Surrogate-model predictions

Within ML-DFT-HSE06, the K_i-F_C associate in 4H-silicon carbide (remark: shallow levels aren't counted) is found to have a charge-state transition level (1+/0) referenced to the VBM of 2.34 eV.
Within estimated DFT-HSE06, the Na_i-Sb_Si associate in diamond cubic silicon (space group Fd-3m) is found to have an E_b for Fermi level at the conduction band minimum (positive means attraction) of -0.05 eV.
Within ML-predicted DFT-HSE06, Be on Al's site next to Be on Al's site in alpha-Al2O3 (space group R-3c) is found to have an E_b for Be_Al^{1-} + Be_Al^{1-} -> (Be_Al–Be_Al)^{2-} (positive means attraction) of -0.5 eV.
Within ML-estimated DFT-r2SCAN, Se migration by the vacancy mechanism in HfO2 (space group Pca21) (polar orthorhombic, on O's site, paired with a vacancy of O, charge 0) is found to have a migration barrier of 2.85 eV.
The Te_Ge-As_Ge associate in germanium-I was studied in ML-estimated DFT-HSE06, where its E_b for As_Ge^{1+} + Te_Ge^{2+} + e⁻ -> (As_Ge–Te_Ge)^{2+} (positive means attraction) equals -0.25 eV.
The F_i-Ba_Al associate in zincblende aluminum arsenide was studied in surrogate DFT-HSE06 (remark: shallow levels aren't counted), where its acceptor ionization energy (0/1-) equals 0.89 eV.
The Na_i-P_Si associate in beta-silicon nitride was studied in ML-DFT-HSE06, where its E_b for P_Si^{1-} + Na_i^{1-} -> (P_Si–Na_i)^{2-} (positive means attraction) equals 2.52 eV.
Within estimated DFT-HSE06, Ga on O's site next to Ti on In's site in bixbyite In2O3 (space group Ia-3) is found to have an E_b for Ga_O^{3+} + Ti_In^{1+} -> (Ga_O–Ti_In)^{4+} (positive means attraction) of -0.5 eV.